{"formula": "La₆SbAs₃Se₂", "sg": "C2/m, monoclinic", "xc": "ML-r2SCAN+rVV10", "plasma energy [eV]": 3.50}
{"formula": "W₂NiPt₃", "sg": "P1̄, triclinic", "xc": "ML-r2SCAN", "predicted energy band gap [eV]": 0.00}
{"formula": "La₇ZrCuN₅", "sg": "P4̄3m, cubic", "xc": "ML-r2SCAN", "plasma energy ħω_p (r2SCAN) [eV]": 2.54}
{"formula": "Ba₆ThO₈", "sg": "Fm3̄m, cubic", "xc": "ML-r2SCAN", "remark": "without LO-TO splitting", "top zone-centre optical mode [cm^-1]": 520}